Provenance: each value below was estimated by a machine-learned model emulating the named method, and none was calculated or measured. Some random noise has been added.

Using ML-predicted r2SCAN, we find that the relaxed interfacial work of separation for Cu(111) on Co2Si-type Ni2Si(210) with 6.4 F atoms per square nanometre between them (remark: not checked against measurements) is about 0.90 J/m2.
We report the ML-predicted HSE06 defect-pair binding energy for a defect pair in bulk 2H-MoS2 with an extra Pt atom between lattice sites next to substitutional P on the S site (remark: all defects neutral) as 1.69 eV.
When VB(101) (CrB structure) covered first with 1.5 O atoms per square nanometre and then with TiN(001) (remark: not checked against measurements) is treated with ML-predicted r2SCAN, the relaxed separation work (lower of the values for leaving the impurity on the film or on the substrate) is 2.36 J/m2.
The ML-predicted HSE06 value of the binding energy (separated minus paired, all defects neutral) for the first-neighbour pair formed by a vacancy on the Te sublattice and one Hf atom adsorbed on the sheet in monolayer MoTe2 is about 1.6 eV.
According to ML-predicted HSE06, the pair binding energy for a complex of Al substituting for Ge and an extra S atom between lattice sites at nearest-neighbour separation in SiGe (remark: all defects neutral) equals about 0.99 eV.
Here the relaxed separation work for a film of Pt(111) on baddeleyite-type ZrO2(001) with 1.1e15 Mg atoms per square centimetre at the interface (remark: this method failed a lab check: a work of adhesion's change between two substrates) is given by ML-predicted r2SCAN+rVV10 as about 1.9 J/m².
